Machine-learning estimates for known or invented materials (not simulated directly)

Tl$_{3}$CuF$_{6}$ in Ia$\bar{3}$, No. 206
functional: ML-r2SCAN
density: 7.29 g/cm³

Sc$_{4}$PSb$_{2}$Se in P2/m, No. 10
functional: ML-r2SCAN
density: 4.97 g/cm³

Ca$_{4}$Ga$_{2}$N$_{5}$ in C2/m, No. 12
functional: ML-r2SCAN
density: 3.80 g/cm³

Ti$_{3}$Nb$_{3}$PN$_{9}$ in P4mm, No. 99
functional: ML-PBEsol
density: 5.56 g/cm³